Machine-learning estimates, not calculations

## tetragonal ZrO2, La interstitial with charge +3
surrogate HSE06 results
kinetic barrier to long-range diffusion: 2.44 eV

## monoclinic hafnium oxide, pair made of Ti substituting for Hf and a vanadium interstitial defect
ML-predicted HSE06 results
remark: shallow levels aren't counted
E(3+/2+) - E_VBM: 2.5 eV